Estimates for ideal, clean interfaces

Compound & Method & Remark & Result \\
\hline
C15 HfMo$_2$(100)/orthorhombic Sb$_2$S$_3$(100) interface & ML-estimated r²SCAN+rVV10 & this method failed a lab check: work of separation & work of separation per unit area 3.68 J m-2 \\
tetragonal NbPd$_3$(112)/tetragonal Ti$_5$Te$_4$(100) interface & ML-estimated r²SCAN+rVV10 & - & work of separation per unit area 1.51 J m-2 \\
rhombohedral Ni$_3$Se$_2$(10$\bar{1}$1)/orthorhombic Nb$_2$C(100) interface & ML-estimated r²SCAN+rVV10 & - & work of separation per unit area 2.72 J m-2 \\
Mo-ended A15-structured Mo$_3$Si(001)–In(101) interface & ML-estimated r²SCAN+rVV10 & this method has passed no lab check, and failed one on pairs that react & interface separation energy 2.47 J m-2 \\
chalcopyrite CuAlTe$_2$(110)/rhombohedral Sb$_2$TeSe$_2$(0001) interface & ML-estimated r²SCAN+rVV10 & - & work of separation per unit area 0.21 J m-2 \\
P6222 NbGe2(0001) on R-3m Bi2Te3(0001) & ML-estimated r²SCAN+rVV10 & this method failed a lab check: work of separation & work of separation per unit area 0.94 J m-2 \\
antifluorite Ir$_2$P(110)/orthorhombic BiTi$_8$O$_7$(010) interface & ML-estimated r²SCAN+rVV10 & - & work of separation per unit area 2.82 J m-2 \\
rock-salt ThP(100)/cubic NaBr(100) interface & ML-estimated r²SCAN+rVV10 & this method failed a lab check: work of separation & work of separation per unit area 0.85 J m-2 \\
hexagonal Pt$_2$Ge(11$\bar{2}$1)/cubic MgPd(110) interface & ML-estimated r²SCAN+rVV10 & - & work of separation per unit area 2.77 J m-2 \\
tetragonal TaO$_2$(100)/rhombohedral CaPtF$_6$(11$\bar{2}$0) interface & ML-estimated r²SCAN+rVV10 & this method failed a lab check: work of separation & work of separation per unit area 2.39 J m-2 \\
I41md NbAs(001) on Pnnm Bi2O2S(021) & ML-estimated r²SCAN+rVV10 & this method failed a lab check: work of separation & work of separation per unit area 2.08 J m-2 \\
tetragonal MnF$_2$(100)/trigonal GaPO$_4$(0001) interface & ML-estimated r²SCAN+rVV10 & - & work of separation per unit area 0.93 J m-2 \\
Pnma Cr3C(010) on Pm-3m TiIr3(100) & ML-estimated r²SCAN+rVV10 & - & work of separation per unit area 6.53 J m-2 \\
fcc Au(100)/cubic ZrRh$_3$(111) interface & ML-estimated r²SCAN+rVV10 & - & work of separation per unit area 3.4 J m-2 \\
fluorite ThO$_2$(110)/perovskite NdScO$_3$(001) interface & ML-estimated r²SCAN+rVV10 & - & work of separation per unit area 1.69 J m-2 \\
hexagonal MgB$_2$(10$\bar{1}$0)/orthorhombic W$_2$C(010) interface & ML-estimated r²SCAN+rVV10 & - & work of separation per unit area 4.84 J m-2 \\